SiZrRh2Sb2 (space group I-42d) / ML-r2SCAN shifted to the HSE06 gap / Δn at 589 nm: 0.073
VRh2Be (space group Fm-3m) / ML-r2SCAN / energetic preference for ferromagnetism over the lowest-lying alternative ordering: 9 meV per magnetic atom
Sc4Nb6Si2Sn3N4 (space group P-4) / ML-r2SCAN / luminous transmittance of a 10 nm thick film: 24.1 %
Na7CuAs2H7OsPd (space group C2/m) / ML-r2SCAN shifted to the HSE06 gap / optical anisotropy Δn in the long-wavelength limit: 0.66
Si14H14Cl2N4Sr (space group P2/c) / ML-r2SCAN+rVV10 / splitting between the lowest and second-lowest conduction bands: 0.01 eV
amorphous tin-antimony-selenium (71 at.% Sn, 13 at.% Sb and 16 at.% Se) / ML-r2SCAN+rVV10 (remark: a learned potential made the glass) / mean coordination number: 3.7
Zn15Ga6Ir2Pt14 (space group R-3m) / ML-r2SCAN / binding energy per atom relative to free atoms (SOC included): 3.83 eV atom⁻¹
ordered K0.5Na1.5O (space group Ibam) / ML-r2SCAN / effective mass of the hole polaron: 14.7 m0